Estimates, from a fitted model

Columns: ML-estimated bulk modulus [gigapascals]; ML-estimated melting point [kelvins]
Ta2InC: 206 2302
PrSb12Ir4: 107 1502
GaH: 23.9 391
PrGa9.6Fe2.4: 98 1122
Cr1.55Ga0.45O3: 223 2308
TlI2: 14.4 560
Nd2Al2GeO8 (Pbcn): 150 1838
GdSi2Os2: 159 2341
Rh3Si: 251 1742
InMn2: 92 1292
Sb2Co3Se8: 52 1019
Fe2Te: 62 1205
ErCoI3 (P63cm): 18.5 1007
tetragonal CsOs2As2 (I4/mmm): 53 1633
MnBF2: 65 1058
N22Si: 4.97 133
BaH4Au2N4: 31.9 697
BeSnSb2: 55 929
Ir0.3Os0.7: 386 2922
TaC12: 189 2252
Sb3PtI: 44.7 934
CaCu2As2: 74 1270
TiCu2: 134 1299
CeCu4Si12: 113 1286